-- ML-estimated volume per atom of InN2 is 13.55 Å³ per atom
-- ML-estimated Debye temperature θ_D of Co2Al5Ce is 375 K